Values estimated by a neural network for real and hypothetical materials (not simulated directly).

Na5SbSe (space group I41md), (110) surface; ML-DFT (r2SCAN); E_surf: 0.33 J/m²
Al2TeSBr2 (space group No. 8); ML-r²SCAN+rVV10; hole mass: 1.12 m0
bilayer Nb3SBr7; ML-r²SCAN+rVV10 (remark: this method failed a lab check); interfacial work of separation: 0.248 J/m²
RuMgLaSrO6 (space group No. 7); ML-hybrid DFT (HSE06); predicted band gap E_g: 2.71 eV
wurtzite-kesterite silver zinc tin sulfide, Pt_Ag, in the growth regime where the defect forms most readily; ML-r²SCAN+rVV10 with HSE06 band edges (remark: further charges may be stable); formation energy ΔE_f with the Fermi level at the center of the bandgap: 1.95 eV
Ba2GeTe4 (space group No. 11); ML-hybrid DFT (HSE06); predicted band gap E_g: 1.02 eV
Ni(111) on YTaO4(−111) (M′-fergusonite structure); ML-r²SCAN+rVV10 with HSE06 band edges; Schottky barrier to the conduction band: 1.94 eV
Rh5Pt2K5S2O20 (space group No. 12); ML-hybrid DFT (HSE06); predicted band gap E_g: 2.65 eV